ML estimates for real and hypothetical materials.

ML-r²SCAN run on ScB3S6 [P63/m, no. 176] finished: lattice contribution to the thermal conductivity at 300 K (directional average, single isotope per element, r2SCAN + BTE) = 3 W/(m·K)
ML-r²SCAN run on NiMn3O4 [P42/m, no. 84], temperature: 300 finished: lattice contribution to the thermal conductivity at 300 K (directional average, single isotope per element, r2SCAN + BTE) = 14 W/(m·K)
ML-r2SCAN+rVV10 run on ordered Ba0.5Sr0.5NaAs0.5P0.5 [P-62m, no. 189] finished: lattice contribution to the thermal conductivity at 300 K (directional average, single isotope per element, r2SCAN + BTE) = 2.0 W/(m·K)
ML-r²SCAN run on Na8ReTc3F24 [P42/mnm, no. 136], calculated at 300 K finished: monoisotopic lattice thermal conductivity = 1.0 W/(m·K)